{"compound": "Pm-3m Ni3Si(111) on P-4m2 Si3Ge(112) [diamond structure (110)]", "method": "ML-r²SCAN+rVV10 with HSE06 band edges", "remark": "this method failed a lab check", "Schottky barrier height for electrons [eV]": 0.4}
{"compound": "Pd(110) on top of ZnAl2Te4(100)", "method": "ML-r²SCAN+rVV10 with HSE06 band edges", "remark": "this method failed a lab check", "Schottky barrier height for electrons [eV]": 1.6}
{"compound": "I4/mmm TiH2(101) on Fd-3m ZnAl2O4(111)", "method": "ML-r²SCAN+rVV10 with HSE06 band edges", "remark": "this method failed a lab check", "Schottky barrier height for electrons [eV]": 2.4}
{"compound": "ZrTe5(010) on top of CaO2(001)", "method": "ML-r²SCAN+rVV10 with HSE06 band edges", "remark": "this method failed a lab check", "Schottky barrier height for electrons [eV]": 3.3}
{"compound": "Pm-3m ScAl3(110) on Pbcn MgTe2O5(010)", "method": "ML-r²SCAN+rVV10 with HSE06 band edges", "remark": "this method failed a lab check", "Schottky barrier height for electrons [eV]": 1.4}
{"compound": "I41md TaAs(101) on Cm B4C(010)", "method": "ML-r²SCAN+rVV10 with HSE06 band edges", "remark": "this method failed a lab check", "Schottky barrier height for electrons [eV]": 2.1}
{"compound": "Mo3B2(100) on top of CaB2O4(001)", "method": "ML-r²SCAN+rVV10 with HSE06 band edges", "remark": "this method failed a lab check", "Schottky barrier height for electrons [eV]": 2.6}
{"compound": "Ti6O(10-11) on top of Sm2O2Se(01-11)", "method": "ML-r²SCAN+rVV10 with HSE06 band edges", "remark": "this method failed a lab check; 4f levels left out", "Schottky barrier height for electrons [eV]": 0.5}